{"formula": "In0.5625Al0.4375As0.9375P0.0625/In0.4375Al0.5625As heterojunction, pseudomorphic on In0.375Al0.625As(001)", "xc": "ML-HSE06 with spin–orbit coupling", "remark": "this method failed a lab check", "electron barrier from the first layer into the second [eV]": 0.15}
{"formula": "MnCo2Ga3", "sg": "P4/mmm", "case": "neutral Mn-site vacancy, Mn-rich", "xc": "ML-r2SCAN", "formation energy [eV]": 0.49}
{"formula": "Ga5Co7O16", "sg": "R3m", "xc": "ML-HSE06", "predicted band gap [eV]": 2.57}
{"formula": "tetragonal TaMoN (001)/orthorhombic CaNb2O4 (100) interface", "xc": "ML-r2SCAN+rVV10 with HSE06 band edges", "remark": "this method failed a lab check", "electron barrier [eV]": 1.51}
{"formula": "K2ZrSnTe4", "sg": "Pbcm", "xc": "ML-HSE06", "predicted band gap [eV]": 0.94}
{"formula": "SrZrGeO5", "sg": "C2/c", "case": "(100) surface", "xc": "ML-r2SCAN", "ionization energy [eV]": 6.44}
{"formula": "Y5MnAgS7O2", "sg": "Cm", "case": "interstitial Ag (Ag_i) diffusion, ion charge: 1, path: the easiest", "xc": "ML-HSE06 on a learned potential's paths", "migration barrier [eV]": 0.19}
{"formula": "Ti0.59Nb0.23Li0.18O1.845 glass", "xc": "ML-r2SCAN", "remark": "a learned potential made the glass", "static dielectric constant": 26.9}